Approximate values from a learned model for possibly hypothetical materials (not simulated directly).

Within ML-r²SCAN with HSE06's shift, Ge$_{24}$As$_{21}$Se$_{14}$S$_{41}$ glass (at.%) (remark: a learned potential made the glass; this method failed a lab check) is found to have a predicted optical gap E$_{opt}$ from Tauc extrapolation of 1.7 eV.
Within ML-r²SCAN+rVV10, the Cu$_{2}$O (111)–NiAl (110) interface (remark: this method failed a lab check) is found to have a separation work of 2.2 J/m^2.
Within ML-DFT (r2SCAN), a stack with a mixed oxide of tin (75%) and technetium (25%) between amorphous SiO$_{2}$ and amorphous HfO$_{2}$ (remark: a learned potential made the glass; this method failed a lab check; the HfO2 is largely crystalline) is found to have a shift in threshold voltage of -0.07 V.
K migration by the interstitial mechanism in KC6O3NH2I2 in P-1 (charge: 1, path: the easiest) was studied in ML-HSE06 on a learned potential's paths, where its migration energy barrier equals 0.4 eV.
Within ML-DFT (r2SCAN), amorphous SiO2/HfO2 with an oxide layer of 75% Dy and 25% Ge (remark: a learned potential made the glass; this method failed a lab check; the HfO2 is largely crystalline) is found to have a shift in threshold voltage of -0.31 V.
the Re/Si (111) contact, with interfacial N was studied in ML-r²SCAN with HSE06 band edges (remark: this method failed a lab check), where its electron barrier height equals 0.6 eV.
A Li substitutional on Zn in MgZn$_{3}$S$_{4}$ in P$\bar{4}$3m was studied in ML-r²SCAN with HSE06 band edges (remark: further charges may be stable), where its (-/0) thermodynamic transition level above the valence band edge equals 0.5 eV.
Within ML-r²SCAN+rVV10, 1L-Bi$_{2}$Te$_{3}$ supported on Hf (0001) is found to have a W$_{ad}$ (unrelaxed) of 3.3 J/m^2.
Within ML-DFT (r2SCAN), a (001)-oriented CsMg$_{2}$V$_{4}$Si$_{8}$O$_{24}$ surface in C2/m is found to have a workfunction of 3.1 eV.
Within ML-DFT (r2SCAN), non-crystalline Y$_{62}$C$_{38}$ (at.%, ρ = 2.539 g/cm³) (remark: a learned potential made the glass) is found to have a zero-frequency dielectric constant of 17.
Within ML-r²SCAN with HSE06 band edges, interstitial Li in Si3N4 in Fd-3m (in the growth that favours it most) (remark: further charges may be stable) is found to have a formation energy with the Fermi level at midgap of 3.0 eV.
Cu7Ag10IrF32 in C2 was studied in ML-hybrid DFT (HSE06), where its predicted bandgap equals 0.1 eV.
Within ML-DFT (r2SCAN), Tl3CeF7 in Cm, no. 8 is found to have a heat of formation of -2.9 eV/atom.
amorphous Fe51P37B12 was studied in ML-DFT (r2SCAN) (remark: a learned potential made the glass; the modulus is about 15% above a fully relaxed glass's), where its elastic modulus equals 156 GPa.
Si$_{0.61}$Ta$_{0.3}$Y$_{0.09}$O$_{1.58}$N$_{0.35}$ glass was studied in ML-hybrid DFT (HSE06) (remark: a learned potential made the glass), where its predicted bandgap with tail states equals 3.9 eV.
Within ML-r²SCAN+rVV10, B$_{7}$Cr$_{3}$Se$_{14}$ in P3 is found to have a heat of formation of -0.4 eV/atom.
Within ML-r²SCAN+rVV10, bilayer NbReTe4 (remark: this method failed a lab check) is found to have a work of adhesion (W$_{ad}$) of 0.35 J/m^2.
Within ML-DFT (r2SCAN), Ni$_{8}$Ir in I4/mmm is found to have a bulk modulus K of 228 GPa.
amorphous Y74S26 oxynitride with 40% N was studied in ML-DFT (r2SCAN) (remark: a learned potential made the glass), where its formation energy equals -2.6 eV/atom.
Tb2SeS in R-3m was studied in ML-DFT (r2SCAN), where its bulk modulus K equals 91 GPa.
Within ML-r²SCAN+rVV10, a (201)-oriented Rh$_{3}$IrO$_{4}$H$_{4}$ surface in P4/mmm is found to have a workfunction of 4.9 eV.
Cs$_{3}$Na$_{3}$InGaSb$_{4}$ in P$\bar{1}$ was studied in ML-r²SCAN+rVV10, where its predicted bandgap equals 1.1 eV.
Sb$_{2}$S in C2/m was studied in ML-vdW-DF-cx, where its predicted bandgap equals 0.0 eV.
NaY(SeO$_{3}$)$_{2}$ in Pna2$_{1}$ was studied in ML-DFT (r2SCAN) (remark: without LO-TO splitting), where its ω$_{max}$(Γ) equals 869 cm^-1.
Within ML-r²SCAN, quasi-harmonic to first order, PbTi$_{15}$O$_{32}$ in P$\bar{4}$m2 is found to have a mean linear thermal expansion coefficient at 300 K from r2SCAN of 5 10⁻⁶/K.
Within ML-hybrid DFT (HSE06), Si$_{0.53}$Al$_{0.47}$O$_{1.44}$N$_{0.22}$ glass (remark: a learned potential made the glass) is found to have a predicted bandgap with tail states of 4.8 eV.
Au(111) on OsB2(110) (ruthenium diboride structure) was studied in ML-r²SCAN+rVV10 (remark: this method failed a lab check), where its separation work equals 2.6 J/m^2.
Within ML-DFT (r2SCAN), the Al$_{2}$O$_{3}$–Hf$_{3}$Ru interface (remark: a learned potential made the glass; this method failed a lab check) is found to have a gate electrode EWF of 3.7 eV.
Within ML-r²SCAN+rVV10, In$_{2}$O$_{3}$–SnO$_{2}$–Nb$_{2}$O$_{5}$ glass (67.3 mol% In$_{2}$O$_{3}$, 23 mol% SnO$_{2}$, 9.7 mol% Nb$_{2}$O$_{5}$) (remark: a learned potential made the glass) is found to have a formation energy of -1.9 eV/atom.
BaHfO2 in R-3m was studied in ML-DFT (PBEsol), where its resistivity ρ at 300 K equals 27 μΩ-cm.
the Nb$_{2}$O$_{5}$ (111)–Ir (001) interface was studied in ML-r²SCAN+rVV10 with HSE06 band edges, where its electron barrier height equals 0.9 eV.
Within ML-r²SCAN+U and HSE06, Co$_{2}$(CO$_{4}$)(OH) in C2 is found to have a static relative permittivity of 7.